Learned estimates of DFT results for possibly hypothetical materials (not calculations).

[ML-DFT (r2SCAN)] Ru4Ga3In2Ti2Sr3 (Cmm2, no. 35): log moment slope with log volume = 2.3
[ML-DFT (r2SCAN)] NiNbSc3 (P2_1/m, no. 11): interband ε2 (2 eV) = 20